Compound  Symmetry  Case  Functional  Remark  Result
AgCd$_{2}$BS$_{4}$  No. 121  (001) surface plane  ML-r²SCAN  -  ionization potential (IP) 5.40 eV
amorphous S-Ge-Si-Ga (26 at.% Ge, 19 at.% Si and 14 at.% Ga, balance S)  -  -  ML-r2SCAN+D3  a learned potential made the glass  formation energy E$_{f}$ -0.28 eV/atom
Ba0.5Ca0.5TiO3/NaSbO3 on PbSnO3(001)  -  -  an ML model of a dielectric-dependent hybrid + spin-orbit coupling  this method failed a lab check  band offset VBM(Ba$_{0.5}$Ca$_{0.5}$TiO$_{3}$) − VBM(NaSbO$_{3}$) 0.71 eV
NbPd$_{2}$Te$_{2}$Se$_{4}$  No. 156  -  ML-HSE06  -  predicted energy band gap 0.00 eV
P41212 TeO2(101) on Fm-3m SrS(100)  -  -  ML-r2SCAN+rVV10  this method failed a lab check  work of separation 0.64 J/m^2
amorphous As41Si5Se32S22  -  -  an ML model of a learned potential  -  mass per unit volume 3.63 g/cm3
Al$_{x}$Ga$_{1-x}$P (x = 0.625)/In$_{x}$Ga$_{1-x}$As (x = 0.625) interface, coherently strained to (001)-oriented AlAs  -  -  ML-HSE06 + spin-orbit coupling  this method failed a lab check  band offset VBM(Al$_{0.625}$Ga$_{0.375}$P) − VBM(In$_{0.625}$Ga$_{0.375}$As) -0.84 eV
Tl$_{2}$CdSiSe$_{2}$S$_{2}$  No. 5  V$_\text{Cd}$ defect, optimal growth conditions for forming the defect  ML-r2SCAN with HSE06 band edges  further charges may be stable  midgap formation energy 0.12 eV
amorphous Sb12Se57S31  -  -  ML-r2SCAN+rVV10  a learned potential made the glass  density (d) 3.88 g/cm3
amorphous aluminum tin indium germanium oxide (Sn/(Al+Sn+In+Ge) = 0.36, In/(Al+Sn+In+Ge) = 0.15, Ge/(Al+Sn+In+Ge) = 0.11)  -  -  ML-r²SCAN  a learned potential made the glass  static k value 12.1
amorphous silicon aluminum zinc oxide (Al/(Si+Al+Zn) = 0.17, Zn/(Si+Al+Zn) = 0.17)  -  -  ML-r2SCAN+rVV10  a learned potential made the glass  ΔE$_{f}$ -2.81 eV/atom
Ba$_{3}$CoTc$_{2}$O$_{9}$  No. 12  -  ML-HSE06  -  predicted energy band gap 1.19 eV